Task: estimate the ML-r²SCAN result for intermetallic AuCu₄Hg in F4̄3m.
Answer: bulk modulus 138 GPa

Q: What does ML-r²SCAN+rVV10 give for an orthorhombic Rb₂S₃(100)/brownmillerite Ba₂In₂O₅(100) stack (remark: this method failed a lab check)?
A: The work of separation is 1.34 J/m².

Q: What does ML-r²SCAN give for crystalline Zr₃TiN₄ on top of Al₂O₃, with 2 O/nm² at the interface (remark: a learned potential made the glass; this method failed a lab check)?
A: The effective work function is 3.95 eV.

Q: What does ML-r²SCAN give for Sr₄BiV₆YO₂₂ in P1?
A: The estimated band gap is 3.25 eV.

Q: What does ML-r²SCAN+rVV10 with HSE06 band edges give for a trigonal GaPO₄(101̄0)/cubic LaAlO₃(110) stack, lattice match 2?
A: The valence offset (film less substrate) is -2.80 eV.

Q: What does ML-r²SCAN+rVV10 give for the (011) facet of silica (SiO₂) in P2₁/c?
A: The ionization energy is 7.75 eV.

Q: What does ML-r²SCAN+U give for the chromium hafnium oxide Cr₂HfO₅ in Cmcm (at 300 K)?
A: The isotopically pure lattice thermal conductivity is 19.7 W/(m K).

Q: What does ML-r²SCAN give for the (101) facet of nickel platinum phosphide Ni₂PtP₆ in Immm?
A: The adsorption energy of OOH by r2SCAN is 3.34 eV.

Q: What does ML-r²SCAN give for intermetallic Ta₅RhSc₄ in P4/mmm?
A: The plasma frequency is 3.59 eV.

Task: estimate the ML-r²SCAN and r²SCAN+rVV10 result for the sodium gold sulfide Na₇Au₉S₈ in C2.
Answer: static dielectric constant 9.1

Task: estimate the ML-r²SCAN with HSE06 band edges result for Zr₂Ga in contact with AlN(101̄0) (remark: this method failed a lab check).
Answer: electron barrier 2.44 eV

Task: estimate the ML-r²SCAN result for the sodium copper fluoride NaCuF₅ in C2/c.
Answer: hole mass 0.96 m_e

Q: What does ML-HSE06 + SOC give for Cd0.9375Mg0.0625S/Hg0.375Mg0.625S on InP(001) (remark: this method failed a lab check)?
A: The hole barrier from the first layer into the second is -0.01 eV.

Q: What does ML-r²SCAN+rVV10 give for melt-quenched amorphous 51.9Ta₂O₅–26Al₂O₃–14.4La₂O₃–7.7SiO₂ (mol%) (remark: a learned potential made the glass)?
A: The formation energy is -3.20 eV/atom.

Q: What does ML-r²SCAN give for Sr2La2In9N4 in P63mc?
A: The phonon-limited resistivity at 300 K is 67 μΩ cm.

Task: estimate the ML-r²SCAN result for Ag6O(GeO3)2 in R-3m.
Answer: electronic permittivity by r2SCAN 5.73